These calculated values have been blurred a little, so none is exact.

In approximate DFT-r2SCAN, the work of separation with slabs frozen at the interface geometry associated with crystalline W3Tc/amorphous Al2O3 (remark: a learned potential made the glass) is about 2.15 J/m^2.
According to approximate DFT-r2SCAN, the pairing energy (energy released on pairing) for P_Si (q = -1) + Va_Si (q = -4) ⇌ (P_Si-Va_Si) (q = -5) for P on Si's site next to a vacancy of Si in beta-Si3N4 (P63/m) (remark: P_Si–v_Si(-5) may not be converged; P_Si–v_Si can rearrange into a lower defect; v_Si(-4) may not be converged; v_Si can rearrange into a lower defect) equals about -0.12 eV.
Checked the approximate DFT-r2SCAN upper bound to the energy barrier for migration in three dimensions for Sn migration by the vacancy mechanism in TaN (P-6m2, WC-type, on Ta's site, paired with a vacancy of Ta) and got about 4.44 eV.
Turning to a Σ3(112) copper grain boundary with oxygen segregated to interstitial site 1, the approximate DFT-r2SCAN average segregation energy per defect amounts to about -1.0 eV.
Our approximate DFT-r2SCAN estimate of the interfacial segregation energy relative to bulk In0.5Ga0.5P for the fluorine interstitial at the interface between In0.5Ga0.5P and the GaAs(001) substrate (1.56×10¹⁴ per cm²) is -0.2 eV.
